Estimates for ideal, clean interfaces

[surrogate r2SCAN+rVV10] orthorhombic Pd₃Te₂ (010) on a cubic LaZn (110) substrate: work of separation = 2.4 J/m²
[surrogate r2SCAN+rVV10] Nb (110)/rock salt-structured NaF (110) (remark: this method failed a lab check: a work of adhesion's change between two substrates): work of separation = 0.9 J/m²
[surrogate r2SCAN+rVV10] cubic YH₂ (111) on a rhombohedral RbSmS₂ (0001) substrate (remark: this method failed a lab check: work of separation): work of separation = 0.1 J/m²
[surrogate r2SCAN+rVV10] Pm-3m Ni3Si(110) on Fm-3m LuS(100): work of separation = 2.7 J/m²
[surrogate r2SCAN+rVV10] rhombohedral InF₃ (0001) on a palmierite-type Sr₃V₂O₈ (0001) substrate: work of separation = 0.6 J/m²
[surrogate r2SCAN+rVV10] hexagonal Nb₂GaC (0001) on a hexagonal Hf₃Al₃C₅ (0001) substrate: work of separation = 3.4 J/m²
[surrogate r2SCAN+rVV10] orthorhombic ZrTe₅ (010) on a cubic ThO₂ (111) substrate (remark: this method failed a lab check: work of separation): work of separation = 0.3 J/m²
[surrogate r2SCAN+rVV10] Fd-3m HfMo2(100) on Pm-3m HoHg(110): work of separation = 3.2 J/m²
[surrogate r2SCAN+rVV10] I41md NbAs(001) on Pm-3n Nb3Au(110): work of separation = 4.5 J/m²
[surrogate r2SCAN+rVV10] cubic ZnSe (110) on a cubic Sc₄C₃ (110) substrate: work of separation = 1.8 J/m²
[surrogate r2SCAN+rVV10] body-centered cubic Ta (110) on a fluorite-type PtIn₂ (111) substrate: work of separation = 2.7 J/m²
[surrogate r2SCAN+rVV10] Im-3m V(111) on Pm-3m TbZn(100): work of separation = 3.6 J/m²
[surrogate r2SCAN+rVV10] tetragonal SrMoO₄ (001) on a cubic PbTiO₃ (100) substrate: work of separation = 1.3 J/m²
[surrogate r2SCAN+rVV10] P-31c Ti3O(0001) on Pm-3m HfRu(110): work of separation = 4.5 J/m²
[surrogate r2SCAN+rVV10] cubic TmAu (111) on a MAX-phase Zr₂InN (0001) substrate: work of separation = 2.8 J/m²
[surrogate r2SCAN+rVV10] cubic RuGe (100) on a matlockite-type CaHBr (001) substrate: work of separation = 0.3 J/m²
[surrogate r2SCAN+rVV10] Fd-3m LiZn(111) on Pnma IrSi(010): work of separation = 2.5 J/m²
[surrogate r2SCAN+rVV10] hexagonal Ti (0001) on a cubic ScPt (111) substrate: work of separation = 3.8 J/m²
[surrogate r2SCAN+rVV10] orthorhombic Ru₂Si (010) on an orthorhombic Ba₂ZnSb₂ (011) substrate (remark: this method failed a lab check: work of separation): work of separation = 1.9 J/m²
[surrogate r2SCAN+rVV10] Pm-3m ThRh3(111) on Fd-3m Fe3O4(111): work of separation = 4.1 J/m²
[surrogate r2SCAN+rVV10] Zr (0001)/V-terminated A15-structured V₃Si (001) (remark: this method has passed no lab check, and failed one on pairs that react): work of separation = 4 J/m²
[surrogate r2SCAN+rVV10] cubic LaCd (100) on a tetragonal Ni₃P (110) substrate: work of separation = 2.9 J/m²
[surrogate r2SCAN+rVV10] hexagonal Co (101̄1) on a cubic Sc₃InN (100) substrate: work of separation = 3.2 J/m²
[surrogate r2SCAN+rVV10] cubic LuMg (100) on a B2 HoHg (110) substrate: work of separation = 2.3 J/m²
[surrogate r2SCAN+rVV10] I-4 ZnGa2S4(100) on I41/a CaZnF4(001): work of separation = 0.4 J/m²
[surrogate r2SCAN+rVV10] cubic CoSi₂ (111) on a hexagonal Ru (0001) substrate: work of separation = 4.4 J/m²
[surrogate r2SCAN+rVV10] orthorhombic Ru₅Si₃ (100) on a cubic Ge (100) substrate (remark: this method failed a lab check: work of separation): work of separation = 3.7 J/m²
[surrogate r2SCAN+rVV10] B32 LiGa (100) on a tetragonal NbAs (101) substrate: work of separation = 1.9 J/m²
[surrogate r2SCAN+rVV10] trigonal BaSb₂O₆ (101̄1) on a wolframite-type InNbO₄ (110) substrate: work of separation = 1.5 J/m²
[surrogate r2SCAN+rVV10] rock-salt NbN (100) on a rhombohedral PdCoO₂ (011̄5) substrate: work of separation = 2.6 J/m²
[surrogate r2SCAN+rVV10] trigonal Co₂AlSi₂ (0001) on a cubic HfW₂ (111) substrate: work of separation = 4.6 J/m²
[surrogate r2SCAN+rVV10] C2/c Nb2O5(100) on Cmcm Ta3N5(001): work of separation = 1.4 J/m²